Estimates, from a fitted model

Near room temperature, the ML-estimated lattice constant c of ScInGe (I4/mmm, no. 139) is 6.1 Å.

Moreover, Er5Si3 (P63/mcm, no. 193) has an ML-estimated lattice constant c of 5.56 Å.